Estimated by a model fitted to DFT

monoclinic ZrO2, interstitial Li next to interstitial Li; estimated HSE06 (remark: shallow levels aren't counted); position of the +2/0 level above the VBM 4.78 eV
alpha-Al2O3 (R-3c), substitutional Li on the Al sublattice paired with a Li atom occupying an Al site; ML-HSE06; energy gain upon Li_Al(-1) + Li_Al(-1) → Li_Al–Li_Al(-2) 0.5 eV
wurtzite AlN, complex of substitutional manganese on the aluminum sublattice and a V_N vacancy; surrogate HSE06; energy gain upon Mn_Al(+1) + v_N(+1) → Mn_Al–v_N(+2) 0.8 eV
zinc-blende SiC, Ti_Si-Zn_C pair; surrogate HSE06; binding energy of the neutral pair 0.83 eV
wurtzite GaN, Ti occupying one Ga site next to a single Mn atom replacing Ga; ML-estimated HSE06 (remark: shallow levels aren't counted); thermodynamic charge transition level (+2/+1) from the valence band 0.38 eV
rutile SnO2, Ga on Sn's site next to Mo on Sn's site; ML-estimated HSE06; binding energy of the neutral pair 2.58 eV
Hf0.5Zr0.5O2 in hafnia's polar orthorhombic form, with Hf and Zr in alternate (001) planes, F on O's site next to Si on Zr's site; ML-estimated HSE06; binding energy associated with F_O(+1) + Si_Zr(-2) → F_O–Si_Zr(-1) 0.7 eV
diamond cubic Si, extra H atom between lattice sites and one Be atom in place of a host Si atom on neighbouring sites; surrogate HSE06; binding energy (positive if they attract) (between neutral defects) 2.54 eV
wurtzite ZnO, one N atom in place of a host O atom immediately neighbouring Mg at a site normally held by Zn; ML-estimated HSE06; binding energy (positive if they attract) (Fermi level at the valence band's top) -0.12 eV
SiGe, ordered as zinc blende (the real alloy is random), In_Si substitutional defect and N occupying one Si site side by side; estimated HSE06; binding energy (attraction positive) for In_Si(-1) + N_Si(0) → In_Si–N_Si(-1) 0.32 eV
cubic ZnTe, nearest-neighbor pair of molybdenum substituting for zinc and potassium substituting for zinc; estimated HSE06; binding energy for K_Zn(0) + Mo_Zn(+1) → K_Zn–Mo_Zn(+1) 0.43 eV
monoclinic HfO2, nearest-neighbor pair of a C_i interstitial and barium substituting for hafnium; ML-estimated HSE06; binding energy (positive if they attract) (Ba_Hf(-2) + C_i(-1) → Ba_Hf–C_i(-3)) 0.29 eV